BeC<sub>4</sub>O<sub>4</sub>·4H<sub>2</sub>O(010) slab in Cmcm, #63
functional: ML-r2SCAN+rVV10
ionization energy: 6.25 eV

Nb2 Ni1 O9 Te1 in P2<sub>1</sub>/c, #14
functional: ML-HSE06
estimated E<sub>gap</sub>: 3.71 eV

melt-quenched amorphous Ge–Te–Se–S (18 at.% Ge, 53 at.% Te, 21 at.% Se and 8 at.% S)
functional: ML-r²SCAN
remark: a learned potential made the glass
static k value: 18.8

lanthanum copper oxide in I4/mmm, #139, absolute temperature 300 K
functional: ML-r2SCAN+U
phonon thermal conductivity of the isotopically pure crystal: 6.8 W/(m K)

melt-quenched amorphous LaHfTiO<sub>x</sub> (La:Hf:Ti = 50:26:24)
functional: ML-r2SCAN with HSE06's shift
remark: a learned potential made the glass; this method failed a lab check
estimated optical band gap E<sub>g</sub> from the Tauc plot: 4.66 eV

disodium tin trioxide(10-1) slab in C2/m, #12
functional: ML-r²SCAN
ionization energy: 5.36 eV

Y2Zr4Al3C3 in C2/c
functional: ML-r²SCAN
unscreened plasma frequency: 2.49 eV

Al13 S21 Tl3 in Cm, #8, absolute temperature 300 K
functional: ML-r²SCAN
phonon thermal conductivity of the isotopically pure crystal: 0.69 W/(m K)

In<sub>0.25</sub>Ga<sub>0.75</sub>As<sub>0.3125</sub>Sb<sub>0.6875</sub>/InAs<sub>0.1875</sub>Sb<sub>0.8125</sub> heterojunction, (001) orientation, at the in-plane lattice constant of In<sub>0.625</sub>Al<sub>0.375</sub>As
functional: ML-HSE06 + spin-orbit coupling
remark: this method failed a lab check
valence band offset (first layer relative to the second layer): -0.34 eV

Cr2 Ni3 O18 Sn4 in P-1, #2
functional: ML-r2SCAN+U
valence-band hole effective mass: 4.1 m_0

N2 Nb5 in P-1, #2
functional: ML-r²SCAN
unscreened plasma frequency: 2.89 eV

At2 Zr1 in P6<sub>3</sub>/mmc, #194
functional: ML-HSE06
estimated E<sub>gap</sub>: 0.70 eV

Cu2 Ga2 N1 S3 in C2, #5
functional: ML-GW (G₀W₀@r2SCAN)
estimated E<sub>gap</sub>: 0.22 eV

Ca2TiO4 in Pbam, (111) surface
functional: ML-r²SCAN
surface energy per unit area: 0.99 J/m2

dibismuth tritelluride in R-3m, #166, Te<sub>i</sub> migration, path: the easiest
functional: ML-HSE06 on a learned potential's paths
E<sub>mig</sub>: 0.60 eV

amorphous Zr68Hf19Ge13 oxynitride with 48% N
functional: ML-r2SCAN with HSE06's shift
remark: a learned potential made the glass; this method failed a lab check
estimated optical band gap E<sub>g</sub> from the Tauc plot: 3.11 eV